{"formula": "copper diselenide contact to O-terminated diamond(111)", "xc": "ML-r2SCAN with HSE06 band edges", "remark": "this method failed a lab check", "Schottky barrier height for electrons [eV]": 3.54}
{"formula": "VSb2Se4", "sg": "C2/m", "xc": "ML-r²SCAN", "ε_∞ (r2SCAN)": 12.3}
{"formula": "SiAu2Te3", "sg": "P-421m", "case": "(001) surface", "xc": "ML-r2SCAN+rVV10", "E_vac − E_F [eV]": 4.73}
{"formula": "TaV2 on AlGaSb2(110)", "xc": "ML-r2SCAN with HSE06 band edges", "remark": "this method failed a lab check", "Schottky barrier height for electrons [eV]": 0.37}